Estimates from a network trained on simulations for materials that may not exist (not calculations):

amorphous S63Mg19Al18 oxynitride with 33% N was studied in an ML model of a learned potential, where its mass density equals 3.1 g/cm^3. an AcK2H6(100) slab (No. 65) was studied in ML-r2SCAN, where its workfunction equals 2.4 eV. Within ML-r²SCAN+rVV10, a neutral oxygen-site vacancy (v_O) in sodium orthovanadate (No. 31) (O-rich) is found to have a defect formation energy of 5.5 eV. Bromine substituting for selenium (Br_Se) in Ba3P2Se8 (No. 14) was studied in ML-r²SCAN+rVV10 with HSE06 band edges (remark: further charges may be stable), where its charge-state transition level (0/1+) referenced to the VBM equals 1.1 eV. HgZn4S5 (Cc) was studied in ML-HSE06, where its estimated band gap equals 2.5 eV. Within ML-r2SCAN, HoP (Pm-3m) is found to have a bulk resistivity at room temperature of 57 μΩ cm. Within ML-r²SCAN with HSE06's shift, amorphous As34Ge7Se59 (remark: a learned potential made the glass; this method failed a lab check) is found to have an estimated band gap energy by the Tauc method of 1.6 eV. Cu2ZnGa2S5 (No. 8) was studied in ML-r²SCAN+rVV10, where its estimated band gap equals 0.8 eV. Within ML-r²SCAN with HSE06 band edges, carbon substituting for gallium (C_Ga) in gallium oxide (No. 12) (in the growth that favours it most) (remark: further charges may be stable) is found to have a defect formation energy at mid-gap of 1.1 eV. Within ML-r²SCAN+rVV10, Ga2AlTe6 (No. 12) is found to have a shear modulus of 11 GPa. Within ML-r²SCAN with HSE06 band edges, a barium-on-iridium antisite defect (Ba_Ir) in Ra2BaIrO6 (No. 87) (in the growth that favours it most) (remark: further charges may be stable) is found to have a defect formation energy at mid-gap of 5.0 eV. the SrZrO3–PbZr0.25Sn0.75O3 heterointerface on a (001) LaInO3 substrate was studied in an ML model of a dielectric-dependent hybrid+SOC (remark: this method failed a lab check), where its valence band discontinuity ΔEv (positive if higher in SrZrO3) equals -1.0 eV. bilayer Ti3Ga2 was studied in ML-r²SCAN+rVV10 (remark: this method failed a lab check), where its W_sep equals 0.39 J m-2. Within ML-r²SCAN+rVV10 with HSE06 band edges, interstitial hydrogen (H_i) in KCuS4 (No. 19) (remark: further charges may be stable) is found to have an acceptor ionization energy (1-/0) of 1.1 eV. Within ML-r²SCAN+U, calcium sulfite (No. 148) (at 300 K) is found to have a lattice thermal conductivity without isotope scattering of 3.0 W m⁻¹ K⁻¹. Within ML-r²SCAN+rVV10, ReTe2 in bilayer form (remark: this method failed a lab check) is found to have a W_sep of 0.34 J m-2. Na4AlVS4F4 (No. 24) was studied in ML-r2SCAN, where its average LTC at 300 K excluding isotope scattering, from r2SCAN Boltzmann transport calculations equals 1.0 W m⁻¹ K⁻¹. Bi3ScS6 (No. 36) was studied in ML-DD-RSH-CAM with spin-orbit coupling, where its estimated band gap equals 1.7 eV. A dilute Sr solute in Cu (Fm-3m) was studied in ML-r2SCAN, where its solution energy relative to the elemental solute equals 3.0 eV. Within ML-r²SCAN+rVV10, KLi3Al4S6 (No. 12) is found to have an E_f of -1.3 eV/atom. Within ML-r²SCAN with HSE06 band edges, a Mo3Si contact on BeTe (110) (remark: this method failed a lab check) is found to have an n-SBH of 1.7 eV. the In0.3125Ga0.6875As0.5P0.5–In0.0625Al0.3125Ga0.625As heterointerface on a (001) GaAs substrate was studied in ML-HSE06+SOC (remark: this method failed a lab check), where its valence band discontinuity ΔEv (positive if higher in In0.3125Ga0.6875As0.5P0.5) equals 0.0 eV. Within ML-r2SCAN, La2NiIn (No. 123) is found to have a shear modulus of 20 GPa. amorphous Co62Al21Zr17 oxide was studied in ML-r²SCAN+rVV10 (remark: a learned potential made the glass), where its Young's modulus equals 123 GPa. Within ML-r2SCAN, HfFeRhIr (P3m1) is found to have a B0 of 214 GPa. a RbNa3Ga4S6(131) slab (No. 12) was studied in ML-r²SCAN+rVV10, where its IP equals 4.7 eV. Within ML-HSE06+SOC, InAs/In0.625Al0.375P on GaAs(110) (remark: this method failed a lab check) is found to have a conduction band discontinuity ΔEc (positive if higher in In0.625Al0.375P) of 0.8 eV. LiCu2O3 (No. 119) was studied in ML-r2SCAN, where its E_f equals -1.0 eV/atom. Within ML-HSE06, an AgSb2O6(310) slab (No. 12) (from the bulk band edges) is found to have an IP of 7.9 eV. Ca3Sc3Ni4PoO14 (No. 166) was studied in ML-r²SCAN+U, where its conduction-band effective mass equals 1.2 mₑ. Sr8AuBi5 (No. 11) was studied in ML-r²SCAN+rVV10, where its shear modulus equals 17 GPa. Within ML-r2SCAN, amorphous P35Hf30Nb21Zn14 oxide (remark: a learned potential made the glass) is found to have an ε(0) of 11.